Machine-learning estimates, not calculations

polar orthorhombic HfO2, nearest-neighbour pair of Si occupying one Hf site and one Nb atom in place of a host Hf atom / estimated HSE06 / complex binding energy with E_F at the conduction band's bottom -0.73 eV
bixbyite Y2O3, P on Y's site next to Si on Y's site / ML-HSE06 (remark: shallow levels aren't counted) / thermodynamic charge transition level (+3/+1) from the valence band 3.5 eV
4H-SiC (P6₃mc, #186), defect pair of a vanadium interstitial defect and the C vacancy / surrogate DFT-HSE06 / binding energy (positive if they attract) (v_C(+2) + vanadium_i(+1) → v_C–vanadium_i(+3)) 1.32 eV
diamond cubic Si, Ag on Si's site next to interstitial Cl / estimated HSE06 (remark: shallow levels aren't counted) / thermodynamic +1/0 level above the valence band 0.38 eV